Estimated by a model fitted to DFT

- Cmcm V2B3(010) on I-42d CuBSe2(110): ML-estimated r²SCAN+rVV10 (remark: this method failed a lab check: work of separation) interfacial work of separation 2.59 J/m2